formula, symmetry, functional, luminous transmittance T_lum for a 10 nm thin film [%]
MgAl3V2Pt18, P-6m2, ML-DFT-r2SCAN, 12.6
YOs3SiB, Cmcm, ML-DFT-r2SCAN, 34.6
YCoIn, Cmcm, ML-DFT-r2SCAN, 23.8
Hf4Ga6AgSn2Rh3, P-42m, ML-DFT-r2SCAN, 19.7
Y5AsIn2, Pbam, ML-DFT-r2SCAN, 36.3
ThRhAu4, C2/m, ML-DFT-r2SCAN, 22.9
ordered Si0.25Ge1.75Au5, R3m, ML-DFT-r2SCAN, 22.7
CoMoSe4, P-3m1, ML-r2SCAN+rVV10, 29.9
MgAl2, Pmmn, ML-DFT-r2SCAN, 9.6
Fe4ScPt, Pmmm, ML-DFT-r2SCAN, 21.8
HfVCo, Imma, ML-DFT-r2SCAN, 14.5
Sr2RhPdSi4, Amm2, ML-DFT-r2SCAN, 45.8
Cu4AlTe5, I-4, ML-DFT-r2SCAN, 85.9
Ta3Re, Immm, ML-DFT-r2SCAN, 18.2
La6RhZn, P-31c, ML-DFT-r2SCAN, 23.6
CaLaPt2P2, P63/mmc, ML-DFT-r2SCAN, 49.7